Source of all values: a machine-learned model estimating the named method's output, not calculations or measurements. Some random noise has been added.

Estimated relaxed work of separation (cost per unit area of detaching the film, with the impurity on the more favourable face) for the TiN(001)/CrB-type VB(101) junction incorporating N at a coverage of 0.44 ML (remark: this method has passed no lab check, and failed one on pairs that react) (estimated r2SCAN+rVV10): 1.96 J/m².
System: a layer of Rh(111) on a substrate of tetragonal zirconia-type HfO2(001) with an amount of N equivalent to 0.25 ML sandwiched between them (remark: not checked against measurements); functional: estimated r2SCAN; relaxed separation energy per unit area: about 0.8 J/m2.
The binding energy (separated minus paired, all defects neutral) obtained with estimated HSE06 for WSe2 (P63/mmc) containing P substituting for Se and the Ta interstitial as nearest neighbours is 2.5 eV.
For the N_i defect attached to a dopant-vacancy complex of composition Te4V in Si (Fd-3m), the attachment energy (one extra neutral interstitial joining a neutral cluster, positive if bound) expected from estimated HSE06 is 1.28 eV.
According to estimated HSE06, the binding energy (drop in energy from two distant neutral defects to one neutral pair) for Se substituting for Ge and the Ta-on-Ge substitution side by side in Ge equals about 1.35 eV.
Applied to a single Hf interstitial and Cl on the O sublattice on neighbouring sites in tetragonal SrTiO3, estimated HSE06 gives the binding energy (energy released when two neutral defects form a neutral pair) as 0.0 eV.
The work of separation (relaxed separated slabs minus the joined interface, per unit area, with the impurity on its preferred side) for the Na(110)/C54-type TiSi2(001) boundary decorated with C at a coverage of 1.00 ML (remark: this method has passed no lab check, and failed one on pairs that react), according to estimated r2SCAN+rVV10, is about 1.30 J/m2.
With estimated r2SCAN, the bulk-to-interface transfer energy (dopant energy at the best interface site minus that in the semiconductor) for the Mg-on-Si substitution in the interfacial region of Pd3Pb (relaxed from COD 1538795)/SiGe(001) (remark: an idealized interface) is about -1.9 eV.
